Crystal; Theory; Remark; Valence band lineup (In₀.₀₆₂₅Ga₀.₉₃₇₅N measured from Al₀.₇₅Ga₀.₂₅N) [eV]
Ga₀.₉₃₇₅In₀.₀₆₂₅N/Ga₀.₂₅Al₀.₇₅N interface on GaN(0001); ML-HSE06 + spin-orbit coupling; this method failed a lab check; 0.5